Rough figures, taken from calculations and perturbed at random

When a single Na interstitial with a single Au atom replacing Si as its nearest neighbour in diamond cubic Si [Fd-3m] is calculated with approximate HSE06, the reaction energy gain for Au_Si(-1) + Na_i(+1) → Au_Si–Na_i(0) is 0.69 eV.
When an empty C lattice site next to a vacancy on the C sublattice in 3C-SiC is calculated with approximate HSE06, the equilibrium binding energy at mid-gap is -0.24 eV.
We ran approximate HSE06 on As on N's site next to interstitial F in wurtzite GaN (remark: As_N–F_i can rearrange into a lower defect; F_i can rearrange into a lower defect) and found that its fixed-charge binding energy (q = -1) is -0.26 eV.
When Zr on Hf's site next to Zr on Hf's site in ferroelectric orthorhombic HfO2 is calculated with approximate HSE06, the pair binding energy (Zr_Hf(-1) + Zr_Hf(0) → Zr_Hf–Zr_Hf(-1)) is 0.09 eV.
We ran approximate HSE06 on a F_O substitution paired with substitutional Si on the La sublattice in hexagonal La2O3 [P-3m1] (remark: a level of F_O(0) may be missing) and found that its charge-neutral pair binding energy is 1.41 eV.